Approximate values from a learned model for materials that may not exist (not first-principles results)

ML-HSE06 with spin-orbit coupling where it matters, over all directions run on C12H20AuN3Se (No. 2), carriers: electrons finished: mean electron effective mass = 2.7 electron masses
ML-r2SCAN meta-GGA run on (2 0 -1)-oriented RhFe5 surface (No. 12) finished: adsorption energy of NH3 by r2SCAN = -0.9 eV
ML-r2SCAN meta-GGA run on amorphous Si39Ni27P22Ir12 oxide (remark: a learned potential made the glass) finished: static dielectric constant = 6.0
ML-r2SCAN+U run on MoRaO3 (No. 62), radium–molybdenum anti-site defect pair, charge: 0 finished: energy to exchange two nearby atoms = 6.2 eV
ML-r2SCAN+U run on TiPtMnO6 (No. 163) finished: shear modulus = 114 GPa
ML-GW (G0W0@r2SCAN) run on AsS (No. 194) finished: estimated band gap = 1.4 eV
ML-r2SCAN+rVV10 with HSE06 band edges run on Ru(10-10)/ML MoSSe (S side down) contact (remark: this method failed a lab check) finished: electron barrier = 0.7 eV
ML-r2SCAN+rVV10 with HSE06 band edges run on Ba2SbInSe5 (Pc), Eu on In's site, in the growth that favours it most (remark: further charges may be stable) finished: formation energy with Fermi level in mid gap = 0.8 eV
ML-r2SCAN with hybrid band edges run on La0.9Be0.1O1.45–GaN interface (remark: a learned potential made the glass; this method failed a lab check) finished: electron barrier = 1.8 eV
ML-RPBE run on USc6C6 (Pbcn), (010) surface finished: adsorption energy of N by RPBE = -1.6 eV
ML-HSE06 + spin-orbit coupling run on interface of ZnSe with SiGe (78.125% Ge) (substrate: Ge(110)) (remark: this method failed a lab check) finished: hole barrier from the first layer into the second = -1.4 eV
ML-r2SCAN+rVV10 run on bilayer Ca(SH)2 (remark: this method failed a lab check) finished: work of separation = 0.29 J/m²
ML-r2SCAN+U run on BaMn2P2PbO12 (No. 149), evaluated at temperature T = 300 K finished: isotopically pure lattice thermal conductivity = 3.0 W/(m K)
ML-HSE06 hybrid DFT run on BiAuC2O6 (No. 15) finished: electronic permittivity = 3.6
ML-HSE06 on a learned potential's paths run on Ta4Ca14Si3O30 (No. 2), interstitial Ca diffusion, ion charge: 2, path: the easiest finished: migration barrier = 0.8 eV
ML-r2SCANh run on PaPtNaS3 (No. 7) finished: formation energy = -1.5 eV per atom
ML-HSEsol run on Nd2YTa2SbO12 (C2/c) (remark: without LO-TO splitting) finished: highest zone-center phonon frequency = 836 cm⁻¹
ML-HSE06 hybrid DFT run on a-Ge26Sb10Se54S10 (remark: a learned potential made the glass) finished: estimated gap without tail states = 2.2 eV
ML-r2SCAN meta-GGA run on In2Pd3Sb (No. 63) finished: plasma frequency = 5.4 eV
ML-r2SCAN meta-GGA run on Y5CoTe4 (I4/m) finished: plasma frequency = 1.1 eV
ML-r2SCAN meta-GGA run on NaInP (C2/m), (110) surface, from the bulk band edges finished: ionization potential = 3.5 eV
ML-r2SCAN with hybrid band edges run on Hf0.6La0.4O1.8–InAs interface (remark: a learned potential made the glass; this method failed a lab check) finished: electron barrier = 3.4 eV
ML-r2SCAN with HSE06 band edges run on ZnSnSb2 (I-42d), Sn on Zn's site (remark: further charges may be stable) finished: transition level above valence band (+1/0) = 0.5 eV
ML-r2SCAN+rVV10 with HSE06 band edges run on anti-Ruddlesden–Popper Bi2Ca4O, Ag on the Bi site (AgBi) (remark: further charges may be stable) finished: transition level above valence band (0/-1) = 0.5 eV
ML-r2SCAN+rVV10 run on BaSr2CaCl8 (Pmmm) finished: mean electron effective mass = 0.9 electron masses
ML-r2SCAN meta-GGA run on amorphous La68Al27Sc5 oxide (remark: a learned potential made the glass) finished: estimated gap with tail states = 3.9 eV
ML-r2SCAN+rVV10 with HSE06 band edges run on Fm-3m PbF2(110) on I-4 Cu2ZnSnS4(100) finished: valence offset (film less substrate) = -1.5 eV
ML-r2SCAN+rVV10 run on Be5Al2Te8 (I-4m2), (110) surface finished: surface energy = 0.5 J/m²
ML-r2SCAN meta-GGA run on La3Ru/HfO2 interface, interfacial oxygen 7 nm⁻² (remark: a learned potential made the glass) finished: unrelaxed work of separation = 3.3 J/m²
ML-r2SCAN with HSE06's shift run on a-Hf0.58Si0.24Y0.18O0.764N0.764 (remark: a learned potential made the glass; this method failed a lab check) finished: estimated Tauc gap = 3.6 eV
ML-r2SCAN+rVV10 run on tetragonal PbClF(001) with a tetragonal Mn3Ga(112) overlayer (remark: this method failed a lab check) finished: work of separation = 0.5 J/m²
ML-HSE06 hybrid DFT run on amorphous 90.7SiO2·9.3Sc2O3 (remark: a learned potential made the glass) finished: estimated gap with tail states = 5.8 eV